Note: every value here is a machine-learned estimate of the named method's result; none was calculated or measured. Some random noise has been added.

Within ML-predicted HSE06, the binding energy (neutral pair relative to its separate neutral parts, positive if bound) for the Pd interstitial paired with the Cl interstitial at nearest-neighbour distance in bixbyite Y2O3 comes to about 3.83 eV.
Within the ML-predicted r2SCAN approximation, the dopant segregation energy for As on the Si sublattice sitting between the Hf5Ge3 (Mn5Si3 type) film and the SiGe(001) surface (remark: an idealized interface) takes the value -1.4 eV.
In this work, the pair binding energy for a single Cu interstitial directly beside the Co-on-Si substitution in Si (Fd-3m) (remark: all defects neutral) at the ML-predicted HSE06 level is about 1.5 eV.
Estimated interface segregation energy (lowest-energy interface site minus semiconductor bulk site) for one B atom in place of a host Si atom at the interface of Si(001) with an overlayer of Hf5Ga3 (relaxed from COD 1523286) (remark: an idealized interface) (ML-predicted r2SCAN): -2.3 eV.
According to ML-predicted r2SCAN, the segregation energy (minimum dopant energy over interface sites minus its energy within the semiconductor) for an interface between amorphous HfO1.22N0.52 and SiGe(001) containing the Cr interstitial (remark: an idealized interface; a learned potential made the glass) equals -0.9 eV.
When the Mn interstitial where Ni3Ge (Cu3Au type) meets Si(001) (remark: an idealized interface) is treated with ML-predicted r2SCAN, the bulk-to-interface segregation energy is -2.0 eV.
Entry for the Al3Sc(111)/TiSi2(111) (C49 structure) stack with a sheet density of 2.9e14 N atoms per cm² between the layers (remark: this method has passed no lab check, and failed one on pairs that react): ML-predicted r2SCAN+rVV10 relaxed work of separation (cost per unit area of detaching the film, with the impurity on the more favourable face) = about 2.17 J/m2.
The value we adopt for the ML-predicted HSE06 binding energy (separated minus paired, all defects neutral) of the Br-on-Ge substitution and a single F atom replacing Ge side by side in SiGe, ordered as zinc blende (the real alloy is random) is 2.4 eV.
In ML-predicted r2SCAN+rVV10, the relaxed work of separation associated with the Tl(0001)/ζ-Fe2N-type Mo2C(110) interface with 1/4 ML of Cl (remark: this method has passed no lab check, and failed one on pairs that react) is 1.1 J/m².
In the ML-predicted r2SCAN+rVV10 description of an interface holding a sheet density of 4.9e14 O atoms per cm² between Ag(111) and Ti-ended Ti5Si3(10-11) (Mn5Si3 structure) (remark: this method has passed no lab check, and failed one on pairs that react), the relaxed work of separation (impurity left on the energetically preferred surface) is about 1.22 J/m2.
Next is a vacant site bordered by three S in substitutional positions in silicon after capturing an interstitial F atom (remark: all defects neutral), where ML-predicted HSE06 puts the incremental interstitial binding energy at 3.12 eV.
